Estimates for ideal, clean interfaces

ML-predicted r²SCAN+rVV10 predicts that a film of LiO(0001) [P6₃/mmc] on Si₃Ge(112) [P4̄m2] [diamond structure (110)] has an interface separation energy of 1.2 J/m^2.
ML-predicted r²SCAN+rVV10 predicts that Pd(001) on Al-ended Ta2AlC(0001) (211 MAX structure) (remark: this method has passed no lab check, and failed one on pairs that react) has a work of interfacial separation per unit area of 5.27 J/m^2.
ML-predicted r²SCAN+rVV10 gives a film of CoSn(0001) [P6/mmm] on Co(111) [Fm3̄m] an interface separation energy of 3.87 J/m^2.
ML-predicted r²SCAN+rVV10 gives a film of YSi₂(103) [I4₁/amd] on MgAg(100) [Pm3̄m] an interface separation energy of 1.72 J/m^2.
ML-predicted r²SCAN+rVV10 gives a film of ScAuSn(100) [F4̄3m] on KAs(001) [P2₁2₁2₁] an interface separation energy of 0.8 J/m^2.
ML-predicted r²SCAN+rVV10 predicts that a film of NaMgF₃(101) [Pnma] on AgCl(100) [Fm3̄m] has an interface separation energy of 0.72 J/m^2.
ML-predicted r²SCAN+rVV10 gives a film of Si₃N₄(101̄0) [P6₃/m] on MgF₂(100) [P4₂/mnm] an interface separation energy of 0.9 J/m^2.
ML-predicted r²SCAN+rVV10 predicts that a film of OsSb₂(010) [Pnnm] on Ag₂MoO₄(111) [Fd3̄m] has an interface separation energy of 1.36 J/m^2.
ML-predicted r²SCAN+rVV10 predicts that a film of NiSb(101̄0) [P6₃/mmc] on Ag₃AsS₄(010) [Pmn2₁] (remark: this method failed a lab check: work of separation) has an interface separation energy of 0.49 J/m^2.
ML-predicted r²SCAN+rVV10 gives a film of Ir₃Si₄(100) [Pnma] on NbAs(101) [I4₁md] an interface separation energy of 2.61 J/m^2.
ML-predicted r²SCAN+rVV10 predicts that CuZn(110) on top of rhombohedral perovskite-type LaAlO₃(101̄4) (remark: this method failed a lab check: a work of adhesion's change between two substrates) has a work of interfacial separation per unit area of 1.09 J/m^2.
ML-predicted r²SCAN+rVV10 predicts that a film of Pd₄Se(100) [P4̄2₁c] on Si(100) [Fd3̄m] (remark: this method failed a lab check: work of separation) has an interface separation energy of 3.89 J/m^2.
ML-predicted r²SCAN+rVV10 predicts that P63/mmc PtSn(10-11) on I4/mmm NbGa3(101) has an interface separation energy of 2.68 J/m^2.
ML-predicted r²SCAN+rVV10 predicts that Ca(001) on MoO2(100) (tugarinovite structure) (remark: this method has passed no lab check, and failed one on pairs that react) has a work of interfacial separation per unit area of 2.44 J/m^2.
ML-predicted r²SCAN+rVV10 predicts that a film of Th(110) [Fm3̄m] on BaZrO₃(110) [Pm3̄m] (remark: this method failed a lab check: work of separation) has an interface separation energy of 1.59 J/m^2.
ML-predicted r²SCAN+rVV10 predicts that a film of Fe₃O₄(111) [Fd3̄m] on TbTe(100) [Fm3̄m] has an interface separation energy of 1.91 J/m^2.
ML-predicted r²SCAN+rVV10 predicts that a film of BaAg₅(112̄1) [P6/mmm] on TaAs(001) [I4₁md] has an interface separation energy of 2.13 J/m^2.
ML-predicted r²SCAN+rVV10 predicts that a film of Sc₂C(0001) [P3̄m1] on TbZn(100) [Pm3̄m] has an interface separation energy of 2.32 J/m^2.
ML-predicted r²SCAN+rVV10 gives a film of MgAu(111) [Pm3̄m] on BaNb₂O₆(021) [C222₁] (remark: this method failed a lab check: work of separation) an interface separation energy of 0.97 J/m^2.
ML-predicted r²SCAN+rVV10 gives a film of Cu(111) [Fm3̄m] on PbTe(100) [Fm3̄m] (remark: this method failed a lab check: work of separation) an interface separation energy of 1.35 J/m^2.
ML-predicted r²SCAN+rVV10 predicts that a film of PtTe(0001) [R3̄m] on Co(110) [Fm3̄m] has an interface separation energy of 2.12 J/m^2.
ML-predicted r²SCAN+rVV10 gives a film of Rb₂PtCl₆(100) [Fm3̄m] on In₂O₃(100) [Ia3̄] an interface separation energy of 0.42 J/m^2.
ML-predicted r²SCAN+rVV10 gives a film of Ag(110) [Fm3̄m] on Si₂N₂O(100) [Cmc2₁] (remark: this method failed a lab check: work of separation) an interface separation energy of 1.74 J/m^2.
ML-predicted r²SCAN+rVV10 predicts that a film of Ta₄AlC₃(0001) [P6₃/mmc] on Na₂Se(110) [Fm3̄m] (remark: this method failed a lab check: work of separation) has an interface separation energy of 1.25 J/m^2.